Surrogate-model predictions

Crystal, Theory, Remark, Ideal work of separation [J/m^2]
tetragonal NbP(101) on TaN(10-10) [P-6m2], estimated r2SCAN+rVV10, -, 1.64
L12 Ni3Si(110) on cubic Si(110), estimated r2SCAN+rVV10, this method failed a lab check: work of separation, 4.41
hexagonal Ti(10-11) on CsCl-type TlCl(110), estimated r2SCAN+rVV10, this method failed a lab check: work of separation, 1.82
orthorhombic ThSe2(101) on cuprite Cu2O(110), estimated r2SCAN+rVV10, -, 0.87
Fm-3m Ca(110) on P63mc MoN(10-10), estimated r2SCAN+rVV10, -, 2.17
orthorhombic Nb2B3(010) on bcc W(100), estimated r2SCAN+rVV10, -, 7.62
RuAl(110) on B-terminated ReB2(0001), estimated r2SCAN+rVV10, "this method has passed no lab check, and failed one on pairs that react", 3.74
CrB-type NiB(010) on rhombohedral Ni3Se2(10-11), estimated r2SCAN+rVV10, -, 1.89
hexagonal Co(0001) on cubic BaSnO3(100), estimated r2SCAN+rVV10, this method failed a lab check: work of separation, 1.77
α-B6O(10-11) on corundum-type Mg4Nb2O9(0001), estimated r2SCAN+rVV10, -, 2.32
P63/mmc Tm(10-11) on Pnma PdGe(111), estimated r2SCAN+rVV10, -, 3.65
I4/m Zr5Te4(110) on P-3m1 SrMg2Bi2(10-11), estimated r2SCAN+rVV10, this method failed a lab check: work of separation, 0.65
R-3c Zr3O(10-11) on Pm-3m NdZn(110), estimated r2SCAN+rVV10, -, 2.54
Pm-3m NiAl(111) on P63/mmc Nd(0001), estimated r2SCAN+rVV10, -, 3.21
bcc Ta(110) on cubic PbS(111), estimated r2SCAN+rVV10, this method failed a lab check: work of separation, 1.61
orthorhombic ZrPtGe(101) on orthorhombic Pd3Te2(021), estimated r2SCAN+rVV10, -, 2.8
fcc Al(111) on hexagonal Pt2Ge(11-21), estimated r2SCAN+rVV10, -, 3.33
cubic LaPt2(110) on cubic DyH2(111), estimated r2SCAN+rVV10, -, 2.11
cubic KTaO3(110) on tetragonal BaTiO3(100), estimated r2SCAN+rVV10, -, 1.44
WC-type MoP(0001) on orthorhombic PtF4(100), estimated r2SCAN+rVV10, this method failed a lab check: work of separation, 4.61
P63/mcm Hf5Si3(10-10) on Fd-3m NdMg2(111), estimated r2SCAN+rVV10, -, 2.66
cubic MgAu(100) on cubic BaSe(100), estimated r2SCAN+rVV10, this method failed a lab check: work of separation, 0.78
orthorhombic HfSi(001) on trigonal TiTe2(0001), estimated r2SCAN+rVV10, -, 1.15
Fm-3m Ag(100) on F-43m TmNiSb(100), estimated r2SCAN+rVV10, this method failed a lab check: work of separation, 1.97
cubic TiC(100) on tetragonal InGaSb2(001) [zincblende (100)], estimated r2SCAN+rVV10, this method failed a lab check: work of separation, 1.14
hexagonal PtSb(10-10) on tetragonal CuAu(110), estimated r2SCAN+rVV10, -, 1.7
L12 Ni3Si(110) on cubic MgAg(110), estimated r2SCAN+rVV10, -, 3.38
hexagonal NbN(10-10) on rhombohedral KLaS2(10-14), estimated r2SCAN+rVV10, this method failed a lab check: work of separation, 0.62
P42/nmc HfO2(100) on R-3m Sb2Te2Se(0001), estimated r2SCAN+rVV10, -, 0.48
bcc Ta(110) on hexagonal SrAg5(11-21), estimated r2SCAN+rVV10, -, 2.7
NaCl-type ThGe(100) on cubic TaIr3(100), estimated r2SCAN+rVV10, -, 4.12
CsCl-type HoHg(111) on orthorhombic YSi(001), estimated r2SCAN+rVV10, -, 2